Estimated by a model fitted to DFT

ML-r²SCAN+rVV10 gives Ti3O (10-10) on a Ta2GaC (0001) substrate a work per unit area to separate the interface into two free surfaces of 4.2 J/m².
ML-r²SCAN+rVV10 gives BaPd (010) on an AgI (110) substrate (remark: this method failed a lab check: work of separation) a work per unit area to separate the interface into two free surfaces of 1.1 J/m².
ML-r²SCAN+rVV10 gives LuPd (100) on a ScPt (111) substrate a work per unit area to separate the interface into two free surfaces of 3.4 J/m².
ML-r²SCAN+rVV10 predicts that HoTl (111) on a PdCu3 (110) substrate has a work per unit area to separate the interface into two free surfaces of 3.1 J/m².
ML-r²SCAN+rVV10 predicts that bcc W (100) on a Ta2C (01-11) substrate has a work per unit area to separate the interface into two free surfaces of 5.5 J/m².
ML-r²SCAN+rVV10 predicts that Zr3AlN (001) on a hexagonal GaN (11-20) substrate (remark: this method failed a lab check: work of separation) has a work per unit area to separate the interface into two free surfaces of 2.6 J/m².
ML-r²SCAN+rVV10 gives P63mc CdBr2(0001) on P4/nmm NdOBr(001) a work per unit area to separate the interface into two free surfaces of 0.2 J/m².
ML-r²SCAN+rVV10 predicts that P6322 Ni3N(10-11) on Fm-3m Au(111) has a work per unit area to separate the interface into two free surfaces of 3.2 J/m².
ML-r²SCAN+rVV10 predicts that AgAlTe2 (110) on a BaNiO3 (10-10) substrate has a work per unit area to separate the interface into two free surfaces of 0.3 J/m².
ML-r²SCAN+rVV10 gives Pd7Se4 (010) on a CuInSe2 (101) substrate (remark: this method failed a lab check: work of separation) a work per unit area to separate the interface into two free surfaces of 1.2 J/m².
ML-r²SCAN+rVV10 gives HfRu (111) on an AlSb (111)B substrate (remark: this method failed a lab check: work of separation) a work per unit area to separate the interface into two free surfaces of 3.8 J/m².
ML-r²SCAN+rVV10 predicts that TiAl (110) on a DyCl3 (010) substrate (remark: this method failed a lab check: work of separation) has a work per unit area to separate the interface into two free surfaces of 0.5 J/m².